Formula; Symmetry; Case; Functional; Remark; Formation energy at the VBM for charge state 0 [eV]
HgInSeS; Cc, No. 9; Br dopant on a S site, at the defect's most favorable μ limit; ML-r2SCAN with HSE06 band edges; further charges may be stable; 0.68